Task: estimate the ML-r²SCANh result for triclinic ReIrF₇ (space group P-1, #2).
Answer: ΔH_f -1.94 eV/atom